Task: estimate the ML-r2SCAN+rVV10 with HSE06 band edges result for Ir(001) in contact with rock salt-structured LiF(001).
Answer: n-SBH 6.67 eV

Task: estimate the ML-r²SCAN result for the (0 1 1) surface plane of Pt3Rh6Si2V4Y [Imma, orthorhombic].
Answer: vacuum work function 4.37 eV